1. Co4Ga3Y3La2 (Fmm2): ML-r²SCAN formation energy -0.32 eV atom⁻¹